Estimates, from a fitted model

# ML-estimated elastic constant C13 [GPa]; ML-estimated Debye θ [kelvin]
DyMo2Ru2 (space group I4/mmm): 142 279
Cd0.9Mg0.1: 36.3 181
CuHfO3: 111 393
ZnH2: 16.4 326
RbAlS2: 17.6 218
Rh0.71Co0.29F2: 91 318
Mo4.5Zr0.5SiB2 (space group I4/mcm): 168 515
Si3Co4: 122 542
Ti0.9Ge0.1O2: 145 674
Mg0.93Mn0.07O2H2: 10.2 568
ZrRh2: 149 330
HoBrO: 19.6 234
HAgSeS4: 10.5 172
Mg0.98Co0.02O2H2: 9.1 578
CuICl (space group P4/nmm): 14.9 149
PrRu2P2: 75 354